Machine-learning estimates, not calculations

{"formula": "wurtzite BeO", "sg": "P63mc", "case": "nearest-neighbor pair of Y at a Be site and F replacing an O atom", "xc": "ML-estimated HSE06", "remark": "shallow levels aren't counted", "0/-2 thermodynamic level (from VBM) [eV]": 7.8}